Estimated by a model fitted to DFT

YPO4(100)/trigonal La2O3(0001) junction / ML-estimated r2SCAN+rVV10 / work of separation W_sep 1.4 J m-2
Sc3InN(110)/Au(100) junction / ML-estimated r2SCAN+rVV10 / work of separation W_sep 3 J m-2
Nb(110)/PdTe2(0001) junction / ML-estimated r2SCAN+rVV10 / work of separation W_sep 2.5 J m-2
MoB2(10-11)/Mo2C(101) junction / ML-estimated r2SCAN+rVV10 / work of separation W_sep 5.1 J m-2
MnGa(001)/CsHgF3(100) junction / ML-estimated r2SCAN+rVV10 (remark: this method failed a lab check: work of separation) / work of separation W_sep 3.3 J m-2
PbI2(0001) [4H polytype]/BiOBr(001) junction / ML-estimated r2SCAN+rVV10 / work of separation W_sep 0.2 J m-2
Au(111) on Sr-ended SrHfO3(010) (orthorhombic perovskite structure) / ML-estimated r2SCAN+rVV10 (remark: this method failed a lab check: a work of adhesion's change between two substrates) / work of separation W_sep 0.8 J m-2
hexagonal Co(10-11)/V(100) junction / ML-estimated r2SCAN+rVV10 / work of separation W_sep 4.5 J m-2
CuGaS2(110)/LiC(112) junction / ML-estimated r2SCAN+rVV10 / work of separation W_sep 1 J m-2
P42/nmc Nb4O5(101) on I4/mmm In(101) / ML-estimated r2SCAN+rVV10 / work of separation W_sep 1.5 J m-2
YZn(111)/GdAlO3(110) junction / ML-estimated r2SCAN+rVV10 (remark: this method failed a lab check: work of separation) / work of separation W_sep 2 J m-2
PtSb(10-11)/CrB(010) junction / ML-estimated r2SCAN+rVV10 / work of separation W_sep 3.2 J m-2
InSe(0001) [P-6m2]/BaCu2S2(101) junction / ML-estimated r2SCAN+rVV10 / work of separation W_sep 0.4 J m-2
Zr5Ge3(10-10)/MoSi2(001) junction / ML-estimated r2SCAN+rVV10 / work of separation W_sep 3.9 J m-2
GeAsSe(001)/Si2N2O(110) junction / ML-estimated r2SCAN+rVV10 / work of separation W_sep 0.7 J m-2
Ir(110)/Hf2Te(001) junction / ML-estimated r2SCAN+rVV10 / work of separation W_sep 3.5 J m-2
Fm-3m RbBr(100) on R-3m Ba3V2O8(01-12) / ML-estimated r2SCAN+rVV10 / work of separation W_sep 0.4 J m-2
cubic La(111)/SnO(001) junction / ML-estimated r2SCAN+rVV10 (remark: this method failed a lab check: work of separation) / work of separation W_sep 0.9 J m-2
Ca(111)/LiTaO3(11−20) (lithium niobate structure) interface / ML-estimated r2SCAN+rVV10 (remark: this method failed a lab check: a work of adhesion's change between two substrates) / work of separation W_sep 1.8 J m-2
I-4 ZnAl2Se4(100) on Fm-3m AgCl(100) / ML-estimated r2SCAN+rVV10 / work of separation W_sep 0.3 J m-2
Fm-3m AgBr(100) on R-3m Ba3P2O8(0001) / ML-estimated r2SCAN+rVV10 / work of separation W_sep 0.4 J m-2
ZrTe(10-10)/NbO(100) junction / ML-estimated r2SCAN+rVV10 / work of separation W_sep 1.5 J m-2
HfSi(001)/Sc2Si2O7(110) junction / ML-estimated r2SCAN+rVV10 (remark: this method failed a lab check: work of separation) / work of separation W_sep 1.2 J m-2
Ag2BaSnSe4(010)/Sr2NI(0001) junction / ML-estimated r2SCAN+rVV10 / work of separation W_sep 0.6 J m-2